Approximate values from a learned model for known or invented materials (not simulated directly).

compound; space group; theory; size of the spin polarisation at Fermi level [%]
CePtAl4; Cmcm; ML-r²SCAN; 0.1